{"formula": "orthorhombic Co2CuGe2(110) surface", "sg": "Pnma", "xc": "ML-r²SCAN", "work function [eV]": 4.69}
{"formula": "Pt(111)/PbF2(110) interface", "xc": "ML-r2SCAN+rVV10", "remark": "this method failed a lab check", "work of separation [J/m²]": 0.67}
{"formula": "triclinic Ge10H13O11Pr", "sg": "P-1", "xc": "ML-r2SCAN+rVV10", "mean electron effective mass [m_e]": 1.84}
{"formula": "orthorhombic SrSc2S4", "sg": "Pnma", "case": "point defect Zn_Sc", "xc": "ML-DD-RSH-CAM", "remark": "further charges may be stable", "transition level above valence band (+1/0) [eV]": 0.39}